Estimated by a model fitted to DFT

{"formula": "c-Si", "case": "complex of Li at an interstitial site and a single B atom replacing Si at nearest-neighbour separation", "xc": "estimated HSE06", "equilibrium binding energy at the valence band's top [eV]": 0.34}